Rough figures, taken from calculations and perturbed at random

Compound  Space group  Case  Method  Remark  Result
bixbyite indium sesquioxide  Ia-3  Zn_In-F_O pair  approximate HSE06  -  E_bind for n-type limit, E_F = E_c (energy released on pairing) 1.01 eV
rutile germanium oxide  P4_2/mnm  H_i-V_O pair  approximate HSE06  the atom fills the vacancy; at or just beyond a band edge in HSE06  (+1/-1) defect level above the top of the valence band 3.77 eV
monoclinic hafnium zirconate  Pc  Sr_Hf-Sr_Hf pair, ordered alloy  approximate HSE06  Sr_Hf–Sr_Hf(-4) can rearrange into a lower defect  E_bind for (Sr_Hf-Sr_Hf)^{-4} formed from Sr_Hf^{-2} + Sr_Hf^{-2} (energy released on pairing) -0.86 eV
ZnSe  F-43m  Ni migration by the interstitial mechanism, zinc-blende, charge 0  approximate HSE06  -  migration barrier for 3D diffusion 0.85 eV
wurtzite aluminium nitride  P6_3mc  O_N-Ge_Al pair  approximate HSE06  -  E_bind for E_F = E_v + E_g/2 (energy released on pairing) -1 eV
cubic cadmium(II) telluride  F-43m  diffusion of interstitial H, zinc-blende, -1 charge state  approximate r2SCAN  -  migration barrier for 3D diffusion 1.36 eV
monoclinic indium gallium zinc oxide  P2/m  V_Ga-Zn_Ga pair, ordered alloy  approximate HSE06  the host may rearrange around Zn_Ga–v_Ga(-1)  (-1/-3) defect level above the top of the valence band 1.87 eV
alpha-gallium(III) nitride  -  Fe_Ga-C_Ga pair  approximate HSE06  -  E_bind for n-type limit, E_F = E_c (energy released on pairing) 1.27 eV
β-trisilicon tetranitride  P6_3/m  Ti_Si-P_Si pair  approximate HSE06  -  E_bind for neutral defects (energy released on pairing) 1.9 eV
cubic dicopper oxide  Pn-3m  V_Cu-Cl_O pair  approximate HSE06  -  E_bind for (Cl_O-V_Cu)^{0} formed from Cl_O^{+1} + V_Cu^{-1} (energy released on pairing) 2.13 eV
quartz (silicon dioxide)  P3_221  C_O-C_O pair  approximate HSE06  the host may rearrange around C_O–C_O(+2)  (+2/0) defect level above the top of the valence band 2.38 eV
4H-carborundum  P6_3mc  S_C  approximate HSE06  -  (+1/0) defect level below the bottom of the conduction band 0.59 eV